ML estimates for materials that may not exist (not simulated directly):

We ran ML-DFT-HSE06 on a (130)-oriented surface of Cs2HfBr3Cl3 (space group #9) (from the bulk band edges) and found that its ionization energy is 7.38 eV.
When a (010)-oriented surface of Cr2As2SeS5 (space group #45) (from the bulk band edges) is calculated with ML-DFT-HSE06, the ionization energy is 5.76 eV.
We ran ML-DFT-r2SCAN on a (111)-oriented surface of GdLuCu2O2Te2 (space group #99) (from the bulk band edges) and found that its ionization energy is 4.13 eV.
When the (100) surface of SnSe2O6F2 (space group P21/c) (from the bulk band edges) is calculated with ML-r²SCAN+rVV10, the ionization energy is 8.71 eV.
We ran ML-DFT-r2SCAN on a (001)-oriented surface of BiGaHfSnO8 (space group #44) (from the bulk band edges) and found that its ionization energy is 7.69 eV.
We ran ML-DFT-HSE06 on a (110)-oriented surface of InSiSbO6 (space group #102) (from the bulk band edges) and found that its ionization energy is 8.88 eV.
When a (001)-oriented surface of CaTh4(AsO4)6 (space group #5) (from the bulk band edges) is calculated with ML-DFT-HSE06, the ionization energy is 8.30 eV.
When a (01-18)-oriented surface of SrLaO(OH)Se (space group #166) (from the bulk band edges) is calculated with ML-DFT-r2SCAN, the ionization energy is 4.40 eV.
When a (011)-oriented surface of IrSb7Te16F48 (space group #1) (from the bulk band edges) is calculated with ML-DFT-r2SCAN, the ionization energy is 6.51 eV.
When a (110)-oriented surface of HfPo7O16 (space group #15) (from the bulk band edges) is calculated with ML-DFT-HSE06, the ionization energy is 6.22 eV.
When a (10-1)-oriented surface of Ga2Zn2S5 (space group #14) (from the bulk band edges) is calculated with ML-DFT-HSE06, the ionization energy is 6.85 eV.
We ran ML-DFT-HSE06 on the (101) surface of Cs3La4InSn2O13 (space group P-1) (from the bulk band edges) and found that its ionization energy is 5.14 eV.
When a (10-14)-oriented surface of Li2Sc2Be2C2S3 (space group #166) (from the bulk band edges) is calculated with ML-DFT-HSE06, the ionization energy is 4.23 eV.
When a (116)-oriented surface of ordered In0.5Ga0.5P (space group #115) (from the bulk band edges) is calculated with ML-DFT-HSE06, the ionization energy is 5.53 eV.
We ran ML-DFT-r2SCAN on a (110)-oriented surface of nickel diselenite (NiSe2O5) (space group #60) (from the bulk band edges) and found that its ionization energy is 6.68 eV.
We ran ML-DFT-r2SCAN on a (010)-oriented surface of Sr2Bi2O2Se3 (space group #12) (from the bulk band edges) and found that its ionization energy is 4.75 eV.